Values estimated by a neural network for known or invented materials (not calculations).

hexagonal HgRb6Se4 in P63mc, neutral V_Rb center, μ_Rb at the Rb-rich limit
functional: ML-DFT (r2SCAN)
E_f: 2.71 eV